| Formula | Space group | Case | Functional | Remark | Result |
|---|---|---|---|---|---|
| crystalline HfNbN2/a-HfO2 interface, with 4.5 O/nm² at the interface | - | - | ML-DFT (r2SCAN) | a learned potential made the glass; this method failed a lab check | eWF 4.42 eV |
| U2Nb2ZnInTe9 | C2/m | - | ML-r2SCAN+rVV10 | - | plasma energy 1.07 eV |
| Cu2CdGeTe2Se2 | C2, monoclinic | Er incorporated on the Cd sublattice (Er_Cd), in the growth regime where the defect forms most readily | ML-r2SCAN+rVV10 with HSE06 band edges | further charges may be stable | midgap formation energy 1.63 eV |
| YAuSb2 | P4/nmm | (001) surface | ML-r2SCAN+rVV10 | - | workfunction 4.88 eV |
| CaSn2Sb | P4/mmm | - | ML-DFT (r2SCAN) | - | formation energy -0.41 eV/atom |
| Ba12Cd4Ti15SnO48 | R3m, rhombohedral | - | ML-r2SCANh | - | predicted band gap 3.92 eV |
| Ta2Ni on top of InGaP2 (001) | - | - | ML-DFT (r2SCAN) | - | energy per unit interface area 0.11 J m-2 |
| amorphous Si86N9Y5 at 2.330 g/cm³ | - | - | ML-r2SCAN+rVV10 | a learned potential made the glass | E_form 0.01 eV/atom |